Predictions of a model fitted to DFT for materials that may not exist (not first-principles results).

The (011) facet of Ba2 Ge1 [Pnma] (from the bulk band edges) was studied in ML-r2SCAN, where its valence band maximum below the vacuum level equals 2.13 eV.
The (100) facet of Ni3 O11 Se1 W2 [P-1] (from the bulk band edges) was studied in ML-r2SCAN+U, where its valence band maximum below the vacuum level equals 6.75 eV.
The (100) surface of C10H16Ag2I4N4 [P21] (from the bulk band edges) was studied in ML-r2SCAN+rVV10, where its valence band maximum below the vacuum level equals 5.50 eV.
The (001) facet of Al8 O15 Rh2 [P-1] (from the bulk band edges) was studied in ML-HSE06, where its valence band maximum below the vacuum level equals 6.98 eV.
The (010) facet of Ga2O3 (gallia) [Pna2_1] (from the bulk band edges) was studied in ML-HSE06, where its valence band maximum below the vacuum level equals 9.08 eV.
The (110) facet of Ag2 Be1 Ge1 Se4 [I-4] (from the bulk band edges) was studied in ML-HSE06, where its valence band maximum below the vacuum level equals 6.18 eV.
Within ML-HSE06, the (210) surface of Al3GaP4 [P-43m] (from the bulk band edges) is found to have a valence band maximum below the vacuum level of 5.84 eV.
The (110) facet of As1 Cu1 Na1 O4 [P2_1/c] (from the bulk band edges) was studied in ML-HSE06, where its valence band maximum below the vacuum level equals 7.71 eV.
The (101) surface of KTaO3 [Amm2] (from the bulk band edges) was studied in ML-HSE06, where its valence band maximum below the vacuum level equals 6.79 eV.
Within ML-HSE06, the (010) facet of Ba2 O4 Po1 [Pbam] (from the bulk band edges) is found to have a valence band maximum below the vacuum level of 3.87 eV.
Within ML-HSE06, the (0001) facet of Ca2 Ga2 S4 Se1 [P-3m1] (from the bulk band edges) is found to have a valence band maximum below the vacuum level of 5.51 eV.
Within ML-r2SCAN, the (100) surface of MgLaAl3O7 [P21] (from the bulk band edges) is found to have a valence band maximum below the vacuum level of 5.38 eV.
Within ML-HSE06, the (11-20) facet of As15 Ba7 Ca14 P3 [P6_3] (from the bulk band edges) is found to have a valence band maximum below the vacuum level of 2.71 eV.
The (110) facet of Ce3 Cu3 Sb4 [I-43d] (from the bulk band edges) was studied in ML-r2SCAN, where its valence band maximum below the vacuum level equals 4.28 eV.
The (100) surface of Ba4Sr12TeAs8S3 [P-4] (from the bulk band edges) was studied in ML-r2SCAN+rVV10, where its valence band maximum below the vacuum level equals 3.67 eV.
Within ML-r2SCAN, the (20-1) facet of Hg1 N10 O1 P6 [C2/m] (from the bulk band edges) is found to have a valence band maximum below the vacuum level of 6.96 eV.
The (100) facet of Ba2 Cd1 P1 Sb1 [P2_1/m] (from the bulk band edges) was studied in ML-r2SCAN+rVV10, where its valence band maximum below the vacuum level equals 3.17 eV.
The (021) facet of Cd2 Cr1 Mg2 O7 [Pm] (from the bulk band edges) was studied in ML-r2SCAN, where its valence band maximum below the vacuum level equals 6.46 eV.
Within ML-r2SCAN+U, the (01-18) facet of Ga2 O11 Zn8 [R-3m] (from the bulk band edges) is found to have a valence band maximum below the vacuum level of 5.73 eV.
Within ML-HSE06, the (100) facet of orthorhombic lanthanum rhodate (from the bulk band edges) is found to have a valence band maximum below the vacuum level of 5.35 eV.
Within ML-r2SCAN+rVV10, the (310) facet of Al3 P2 Sb1 [P-42_1m] (from the bulk band edges) is found to have a valence band maximum below the vacuum level of 5.42 eV.
The (1-10) facet of O11 P2 Ra2 Si1 Zn2 [P-1] (from the bulk band edges) was studied in ML-HSE06, where its valence band maximum below the vacuum level equals 7.39 eV.
The (10-11) surface of RaRuO3 [R-3m] (from the bulk band edges) was studied in ML-r2SCAN, where its valence band maximum below the vacuum level equals 3.03 eV.
Within ML-HSE06, the (112) facet of ordered Hg0.5Mg0.5Te [P-4m2] (from the bulk band edges) is found to have a valence band maximum below the vacuum level of 5.77 eV.